| Formula | Space group | Functional | Poisson coefficient |
|---|---|---|---|
| cobalt iron gold oxide (CoFeAu2O6) | C2 | ML-r²SCAN+U | 0.353 |
| lanthanum titanium lutetium germanide (LaTiLuGe2) | P4mm | ML-DFT (r2SCAN) | 0.245 |
| Ac6ScGe2S14 | P3 | ML-DFT (r2SCAN) | 0.290 |
| Ni5GeP | P4/mmm | ML-DFT (r2SCAN) | 0.332 |
| TiMnCo4 | F-43m | ML-DFT (r2SCAN) | 0.356 |
| EuPdGa | Imma | ML-DFT (r2SCAN) | 0.330 |
| aluminum palladium carbide (Al2Pd6C) | Fm-3m | ML-DFT (r2SCAN) | 0.389 |
| YPdIrIn | P2/m | ML-DFT (r2SCAN) | 0.354 |
| Rb2Si3O7 | R-3 | ML-r²SCAN+U | 0.236 |
| Mg4Mn3Ga9Mo2Pt | R32 | ML-DFT (r2SCAN) | 0.249 |
| Zr-Ni-Zn-Ga compound Zr2Ni4ZnGa | P-3m1 | ML-DFT (r2SCAN) | 0.332 |
| Zr-Fe-Sn compound Zr2FeSn6 | C2/m | ML-DFT (r2SCAN) | 0.256 |